Rough figures, taken from calculations and perturbed at random.

For a Nᵢ-Ti_Si pair in 4H-SiC (remark: Ti_Si–N_i can rearrange into a lower defect), we find the approximate DFT-r2SCAN (0/-) charge transition level above the VBM to be 0.68 eV.
Next is a Σ5(310) grain boundary in W with Cl at interstitial site 1 and substitutional S at the loose site (2-fold supercell), where approximate DFT-r2SCAN puts the ΔE_seg per defect at -2.4 eV.
As for P4/mmm MnIr(101) on I41/amd NbBO4(110) (remark: this method failed a lab check: a barrier's change between two metals on one substrate), the p-type SBH with approximate r2SCAN+rVV10 with HSE06 band edges comes out at about 4.1 eV.
The complex binding energy (isolated defects minus complex) for neutral defects obtained with approximate DFT-HSE06 for a Hᵢ-V_Zn pair in zincite (ZnO) is about 4.6 eV.
The approximate DFT-HSE06 functional places the complex binding energy (isolated defects minus complex) for neutral defects for a Si_Y-Ca_Y pair in cubic Y₂O₃ (Ia3̄, No. 206) at 4.30 eV.
For Be on Ga's site next to Fe on Ga's site in beta-Ga2O3 (C2/m), we find the approximate DFT-HSE06 complex binding energy (isolated defects minus complex) for Be_Ga⁻ + Fe_Ga⁻ ⇌ (Be_Ga–Fe_Ga)²⁻ to be -0.36 eV.
Going by approximate DFT-r2SCAN, the ΔE_seg (GaAs bulk → interface) for B in place of Ga or In at the interface of In0.5Ga0.5P on GaAs(001) (0.78×10¹⁴ per cm²) should be -0.14 eV.
